Task: estimate the ML-DFT (r2SCAN) result for the lanthanum gold silicide La5Au2Si2 [#64].
Answer: absorption cross section per unit volume of a small sphere in water from 400 to 700 nm 22 μm²/μm³

Q: What does ML-DFT (r2SCAN) give for ScLuNi8B2 [P6/mmm]?
A: The absorption cross section per unit volume of a small sphere in water from 400 to 700 nm is 16 μm²/μm³.

Task: estimate the ML-DFT (r2SCAN) result for BaPdZn2 [R-3m].
Answer: absorption cross section per unit volume of a small sphere in water from 400 to 700 nm 33 μm²/μm³

Task: estimate the ML-DFT (r2SCAN) result for ScRu2 [P63/mmc].
Answer: absorption cross section per unit volume of a small sphere in water from 400 to 700 nm 10 μm²/μm³

Q: What does ML-DFT (r2SCAN) give for the niobium nickel phosphide Nb4NiP [#124]?
A: The absorption cross section per unit volume of a small sphere in water from 400 to 700 nm is 11 μm²/μm³.

Task: estimate the ML-DFT (r2SCAN) result for Sr4Si2NiGeRh2 [#99].
Answer: absorption cross section per unit volume of a small sphere in water from 400 to 700 nm 25 μm²/μm³

Q: What does ML-DFT (r2SCAN) give for the Ba-Sn-Bi compound Ba3Sn8Bi [#156]?
A: The absorption cross section per unit volume of a small sphere in water from 400 to 700 nm is 14 μm²/μm³.

Q: What does ML-DFT (r2SCAN) give for the Na-Ca-Y-Tl compound Na8CaY2Tl4 [#12]?
A: The absorption cross section per unit volume of a small sphere in water from 400 to 700 nm is 24 μm²/μm³.

Q: What does ML-DFT (r2SCAN) give for the indium titanium oxide InTi4O3 [#194]?
A: The absorption cross section per unit volume of a small sphere in water from 400 to 700 nm is 19 μm²/μm³.

Task: estimate the ML-DFT (r2SCAN) result for BaPt2As2 [C2/m].
Answer: absorption cross section per unit volume of a small sphere in water from 400 to 700 nm 19 μm²/μm³

Q: What does ML-DFT (r2SCAN) give for the La-Zr-Nb-Au compound LaZrNbAu2 [#119]?
A: The absorption cross section per unit volume of a small sphere in water from 400 to 700 nm is 16 μm²/μm³.

Task: estimate the ML-r²SCAN+rVV10 result for CaYSb [P4/nmm].
Answer: absorption cross section per unit volume of a small sphere in water from 400 to 700 nm 10 μm²/μm³

Task: estimate the ML-DFT (r2SCAN) result for Sr3CoC4 [C2/m].
Answer: absorption cross section per unit volume of a small sphere in water from 400 to 700 nm 17 μm²/μm³

Q: What does ML-DFT (r2SCAN) give for the technetium tin antimonide Tc6SnSb [#25]?
A: The absorption cross section per unit volume of a small sphere in water from 400 to 700 nm is 8.5 μm²/μm³.

Q: What does ML-DFT (r2SCAN) give for La2NiTeC [P4/mmm]?
A: The absorption cross section per unit volume of a small sphere in water from 400 to 700 nm is 16 μm²/μm³.

Q: What does ML-DFT (r2SCAN) give for Ce3MgZr2Si3C [P63/mmc]?
A: The absorption cross section per unit volume of a small sphere in water from 400 to 700 nm is 14 μm²/μm³.

Task: estimate the ML-DFT (r2SCAN) result for YNi2 [P63/mmc].
Answer: absorption cross section per unit volume of a small sphere in water from 400 to 700 nm 13 μm²/μm³

Task: estimate the ML-DFT (r2SCAN) result for PSc3Pt2 [#26].
Answer: absorption cross section per unit volume of a small sphere in water from 400 to 700 nm 15 μm²/μm³

Q: What does ML-DFT (r2SCAN) give for the zirconium tantalum silicide ZrTaSi [#139]?
A: The absorption cross section per unit volume of a small sphere in water from 400 to 700 nm is 14 μm²/μm³.

Task: estimate the ML-DFT (r2SCAN) result for the thulium telluride Tm15Te22 [#12].
Answer: absorption cross section per unit volume of a small sphere in water from 400 to 700 nm 4.2 μm²/μm³

Task: estimate the ML-DFT (r2SCAN) result for the zirconium cobalt silicide ZrCoSi [#189].
Answer: absorption cross section per unit volume of a small sphere in water from 400 to 700 nm 10 μm²/μm³

Q: What does ML-DFT (r2SCAN) give for the Au-Al-Sn compound AuAl6Sn [#160]?
A: The absorption cross section per unit volume of a small sphere in water from 400 to 700 nm is 6.9 μm²/μm³.

Task: estimate the ML-DFT (r2SCAN) result for Sc8Si3Ge3 [#38].
Answer: absorption cross section per unit volume of a small sphere in water from 400 to 700 nm 16 μm²/μm³

Task: estimate the ML-DFT (r2SCAN) result for Sn4PtO3 [P2/c].
Answer: absorption cross section per unit volume of a small sphere in water from 400 to 700 nm 15 μm²/μm³